Values estimated by a neural network for known or invented materials (not simulated directly):

Within ML-DFT (r2SCAN), Pb in Rh at 750 K is found to have a free energy of solute segregation to grain boundaries of -0.9 eV.
the Mn impurity in Al at T = 550 K was studied in ML-DFT (r2SCAN), where its free energy of solute segregation to grain boundaries equals -0.1 eV.